Estimates, from a fitted model

Columns: ML-estimated bandgap [electron volts]; ML-estimated Debye temperature [K]
Rb2B4PtO9 2.63 371
SrBiSe2F 0.77 195
LiSc(BrO3)4 5.10 280
EuZnGeSe4 2.15 207
K2AgTe2 1.36 153
Zn6Br2O5 3.67 296
EuCuSbSe3 1.25 194
Cs3AgS2 2.76 118
ScWN3 1.74 411
Rb0.64K0.16Fe1.6Se2 0.66 175
K4Ga3AgSb10S16 1.94 204
Nb0.97Ta0.03O2 0.60 584
CsBa2Hg3S5 2.10 171
Rb8Ba2LiPb2Br17 3.74 128
Y3WO7 (space group P21/m) 1.82 464
NbCu3Se0.3S3.7 2.51 289